Estimates, from a fitted model

Columns: ML-estimated forbidden gap [electronvolts]; ML-estimated modulus of rigidity [GPa]; ML-estimated room-temperature thermal conductivity [W/(cm K)]
Er₂Tl₂Ge₃Pb₆S₁₃, 1.52 20.5 0.0049
RuSi₀.₅₁As₀.₄₉, 0.43 96 0.12
Tb₂Dy₄O₉, 4.62 66 0.052
K2Cd1.7Zn0.3Te3, 2.13 10.2 0.0060
In₆Cu₂Si₃Ag₆Se₂₀, 1.55 16.8 0.0053
SbNO, 2.59 19.0 0.059
B2MoO6, 3.35 26.7 0.066
MgLi₂SnSe₄, 2.28 13.5 0.030